Estimates for ideal, clean interfaces

{"formula": "Fd-3m Ag2MoO4 (110) covered by P42/mnm NiF2 (110)", "xc": "ML-r2SCAN+rVV10", "work of separation W_sep [J/m2]": 0.71}